# Estimates from a network trained on simulations for possibly hypothetical materials

According to ML-DFT-r2SCAN, orthorhombic Ca<sub>3</sub>Y<sub>3</sub>Si<sub>10</sub>Ni<sub>8</sub> (Cmmm) has a reflectance (650 nm) of 47.2 %.
According to ML-DFT-r2SCAN, SrIrB (Cmce) has a reflectance (650 nm) of 43.9 %.
According to ML-DFT-r2SCAN, Sr6La9Ho2Sc3Pd10 (P-1) has a reflectance (650 nm) of 57.5 %.
According to ML-DFT-r2SCAN, orthorhombic VCuNiPt<sub>3</sub> (Cmmm) has a reflectance (650 nm) of 68.3 %.